Approximate values from a learned model for possibly hypothetical materials.

ML-r2SCAN+rVV10 gives P-3m1 SrZn2P2(0001) on F-43m InP(110) an interfacial dipole energy of -0.20 eV.